This document contains no calculations or measurements, only machine-learned estimates of what each named method would give. Some random noise has been added.

Estimated dopant segregation energy (best interface site relative to the semiconductor interior, negative if the interface is preferred) for Sn on the Si sublattice at the buried interface of TaB2-covered Si(110) (remark: an idealized interface) (ML-predicted r2SCAN): -0.80 eV.
When a single Ni interstitial at an interface site in the Pt3Sn/Ge(001) stack (remark: an idealized interface) is treated with ML-predicted r2SCAN, the solute segregation energy (energy with the dopant at its preferred interface site less that with it in the semiconductor) is -1.2 eV.
Entry for interstitial Zr at the Ge(001) face beneath a layer of Ta (remark: an idealized interface): ML-predicted r2SCAN segregation energy (final minus initial energy as the dopant leaves the semiconductor interior for the best interface site) = about -2.8 eV.
Turning to an interface between amorphous ScTaO4 and SiGe(001) containing Sb on a host lattice site (remark: an idealized interface; a learned potential made the glass), the ML-predicted r2SCAN interface segregation energy amounts to -1.0 eV.
The predicted energy of segregation (dopant at the optimal interface site minus dopant in the semiconductor) for one Be atom in place of a host Si atom located at the Si(001)/Ta2Si boundary (remark: an idealized interface), using ML-predicted r2SCAN, is -2.2 eV.
For the interfacial segregation energy (energy at the preferred interface site, taking the semiconductor interior as zero) for a substitutional Be atom located at the Si(001)/Nb2Se (relaxed from COD 2106860) boundary (remark: an idealized interface), the ML-predicted r2SCAN value is about -1.47 eV.
The entry for an interface between Hf5Ge3 and SiGe(110) containing substitutional Mg (remark: an idealized interface) records the ML-predicted r2SCAN segregation energy (negative when the best interface site is more stable than a site inside the semiconductor) as -2.00 eV.
